Estimates for ideal, clean interfaces

| Compound | Functional | Remark | Work of separation [J/m²] |
|---|---|---|---|
| cubic Ta₃Al₂C(100)/monoclinic ScTaO₄(010) interface | surrogate r²SCAN+rVV10 | this method failed a lab check: work of separation | 1.86 |